At the ML model of a learned potential level, non-crystalline Sb29Te71 shows a mass density of 6.09 g/cm³.

At the ML-r2SCAN+rVV10 with HSE06 band edges level, I4/mmm PbF4(001) on C2/c LuNbO4(010) shows a VBM of the film relative to the substrate of -2.75 eV.

At the ML-r2SCAN+rVV10 level, a neutral missing Se atom in Bi6Se10Sn [R-3m] (selenium chemical potential at its upper limit) shows an energy of formation of 1.93 eV.

According to ML-r2SCAN+rVV10, the Mn2NiSe4 bilayer (remark: this method failed a lab check) has a work of adhesion of 0.471 J/m2.

According to ML-r2SCAN+rVV10, C22H26CdN4O6 [C2] has a formation energy per atom of -0.27 eV per atom.

According to ML-r2SCAN meta-GGA, a BCr2(010) slab [Fddd] has a surface energy γ of 3.25 J/m2.

At the ML-r2SCAN with HSE06 band edges level, a missing Li atom in GaLiS4Si [I-4] (remark: further charges may be stable) shows an acceptor ionization energy (−/0) of 0.96 eV.

At the ML-r2SCAN meta-GGA level, an Ir3Os(112) slab [I4/mmm] shows an energy of adsorption of COOH (r²SCAN meta-GGA) of -1.36 eV.